At the ML-r2SCAN+rVV10 with HSE06 band edges level, P at the Ge position (P_Ge) in monoclinic BaGeSiS4 (space group #11) (at the allowed chemical potentials that minimize its formation energy) (remark: further charges may be stable) shows an E_form (EF at midgap) of 1.36 eV.
According to ML-r2SCAN with HSE06 band edges, Y at the Ti position (Y_Ti) in titanite (CaTiSiO5) (space group #15) (at the allowed chemical potentials that minimize its formation energy) (remark: further charges may be stable) has an E_form (EF at midgap) of 1.53 eV.